Neural-network predictions for known or invented materials (not first-principles results):

Formula & Space group & Case & Method & Remark & Result \\
\hline
Ag3NbS4 & P-43m & - & ML-r²SCAN and r²SCAN+rVV10 & - & static permittivity 5.11 \\
Hf5Si3 & P6_3/mcm & - & ML-r2SCAN & without LO-TO splitting & top optical phonon 371 cm-1 \\
Zr2Ti3Sb3N & P6_3/mcm & - & ML-OFR2 & - & energy of formation -0.90 eV/atom \\
Al21V3Sb16Se8 & P4bm & - & ML-r²SCAN+rVV10 & - & shear modulus 27.0 GPa \\
Ag4H2C6N6O3 & P-1 & - & ML-r²SCANh & without LO-TO splitting & top optical phonon 2937 cm-1 \\
ZnInTeS glass (atomic ratio Zn:In:Te:S = 10:7:8:75) & - & - & ML-r²SCAN with HSE06's shift & a learned potential made the glass; this method failed a lab check & predicted Tauc gap 1.52 eV \\
Rh4Cu2FeCr & R-3m & - & ML-r2SCAN & - & predicted band gap 0.00 eV \\
AsSiS & R-3m & - & ML-r²SCAN+rVV10 & - & predicted band gap 1.00 eV \\
Ga4TiSe8 & R3m & - & ML-HSEsol & - & static permittivity 21.0 \\
GaSb/InP1−xSbx (x = 0.4375) on Al0.5625Ga0.4375Sb(001) & - & - & ML-HSE06+SOC & this method failed a lab check & hole barrier from the first layer into the second 0.37 eV \\
monolayer MoTe2/Al(100) & - & - & ML-r²SCAN+rVV10 & - & unrelaxed work of separation 0.41 J/m² \\
monolayer WS2 with a SixTi1−xO2 (x = 0.8) overlayer & - & - & ML-r²SCAN with hybrid band edges & a learned potential made the glass; this method failed a lab check & electron barrier 1.45 eV \\
ZnCrCdFeTe7 & P2_1/c & (011) surface plane & ML-r²SCAN+rVV10 & - & ionization energy 4.89 eV \\
Sr2AuBiAs & I-4 & - & ML-r²SCAN+rVV10 & - & energy of formation -0.93 eV/atom \\
two-layer MgMoSeO6 slab & - & - & ML-r²SCAN+rVV10 & this method failed a lab check & work of separation 0.460 J/m² \\
Rb2PtO2 & I4/mmm & - & ML-r²SCAN+rVV10 & - & mean electron mass 19.4 m_e \\
La–Ba–Hf–O glass (34.1 at.% La, 4.9 at.% Ba, 1.6 at.% Hf and 59.3 at.% O) & - & - & ML-r²SCAN+rVV10 & a learned potential made the glass & Young's modulus 70 GPa \\
C5H12N2O & C2/c & - & ML-r²SCAN+rVV10 & - & shear modulus 6.1 GPa \\
RbAgHfSeS2 & P21/m & - & ML-HSE06 & - & predicted band gap 1.45 eV \\
monolayer ZrS2/CoSi2(110) & - & - & ML-r²SCAN+rVV10 with HSE06 band edges & this method failed a lab check & electron barrier 0.43 eV \\
CoAl(110) on NbO(110) (niobium monoxide structure) & - & - & ML-r²SCAN+rVV10 & this method failed a lab check & work of separation 3.03 J/m² \\
Y2HfO3 & Fddd & - & ML-r2SCAN & - & energy of formation -3.02 eV/atom \\
SrZrxGe1−xO3 (x = 0.25)/Ba0.5Sr0.5Zr0.5Ge0.5O3 on KTaO3(001) & - & - & an ML model of a dielectric-dependent hybrid+SOC & this method failed a lab check & hole barrier from the first layer into the second 0.31 eV \\
InAs/CdxMg1−xTe (x = 0.125) on CdTe(001) & - & - & ML-HSE06+SOC & this method failed a lab check & electron barrier from the first layer into the second 1.72 eV \\
Al9O2N8 & P-62m & (21-31) surface plane & ML-r2SCAN & - & surface energy 2.19 J/m2 \\
InSbO3 & Pnma & (010) surface & ML-r2SCAN & - & ionization energy 5.52 eV \\
amorphous Fe72Zr18Ta10 & - & - & ML-r2SCAN & a learned potential made the glass & density 8.62 g/cm³ \\
BaTb6Al3SnPt & P-3m1 & - & ML-r2SCAN & - & phonon-limited resistivity at 300 K 97 μΩ cm \\
Pt3Sc electrode on Al2O3 & - & - & ML-r2SCAN & a learned potential made the glass; this method failed a lab check & effective work function 4.67 eV \\
LiSi3N4 & Cm & - & ML-r2SCAN & - & bulk modulus 184 GPa \\
KNaSbOF5 & Pna21 & - & ML-r2SCAN & - & shear modulus 13.7 GPa \\
Sn–Zn–In–Si–O glass (14.5 at.% Sn, 10.3 at.% Zn, 8.8 at.% In, 4.6 at.% Si and 61.8 at.% O) & - & - & ML-r²SCAN+rVV10 & a learned potential made the glass & density 5.97 g/cm³ \\